Within ML-RPBE, the (100) surface plane of RhNi (Pmmn, #59) is found to have an adsorption energy of H by RPBE of -0.46 eV.
The (4-3-11) surface plane of TiHfCrO₇ (R-3, #148) was studied in ML-r2SCAN meta-GGA, where its adsorption energy of H by r2SCAN equals -1.28 eV.
The (111) surface plane of YInO₃ (yttrium indium oxide) (Ibca, #73) was studied in ML-r2SCAN meta-GGA, where its adsorption energy of O by r2SCAN equals 2.52 eV.
Within ML-r2SCAN meta-GGA, the (10-17) surface plane of Cu₆Pd (R-3m, #166) is found to have an adsorption energy of CO by r2SCAN of -1.32 eV.
Within ML-RPBE, the (112) surface plane of GaCo₄La₂Si₃ (P-4m2, #115) is found to have an adsorption energy of O by RPBE of -1.22 eV.
The (11-20) surface plane of CuPt (R-3m, #166) was studied in ML-RPBE, where its adsorption energy of CO by RPBE equals -1.58 eV.
Within ML-RPBE, the (10-14) surface plane of Sc₄B (R-3m, #166) is found to have an adsorption energy of S by RPBE of -3.79 eV.
Within ML-RPBE, the (001) surface plane of Be₃Zn₄Cu₉Ge₄Te₂₀ (I-4, #82) is found to have an adsorption energy of CO by RPBE of -0.51 eV.
Within an ML model of the study of adsorption in HSE06+D4 (starting from r2SCAN's structures), the (0001) surface plane of Co₃Y₄ (P6/mmm, #191) is found to have an adsorption energy of H by HSE06+D4 of -1.07 eV.
The (001) surface plane of GaZn₇Pt₄ (P-1, #2) was studied in ML-RPBE, where its adsorption energy of N by RPBE equals 1.43 eV.
The (110) surface plane of ordered PtIn₀.₅Al₀.₅ (Fm-3m, #225) was studied in ML-RPBE, where its adsorption energy of CH3 by RPBE equals 1.08 eV.
The (0001) surface plane of Sn₂Ni₃Se₂ (R-3m, #166) was studied in ML-r2SCAN meta-GGA, where its adsorption energy of OH by r2SCAN equals 0.41 eV.
The (001) surface plane of AlY₃ (Pmmn, #59) was studied in an ML model of the study of adsorption in HSE06 (starting from r2SCAN's structures), where its adsorption energy of H by HSE06 equals -1.16 eV.
Within ML-RPBE, the (001) surface plane of TlPd₃As (P4mm, #99) is found to have an adsorption energy of H by RPBE of 0.09 eV.
Within ML-RPBE, the (100) surface plane of InAu₂Ag₂ (C2/m, #12) is found to have an adsorption energy of OH by RPBE of 0.52 eV.
Within ML-RPBE, the (114) surface plane of Sc₄AsTe₃ (I4/mmm, #139) is found to have an adsorption energy of OH by RPBE of -1.26 eV.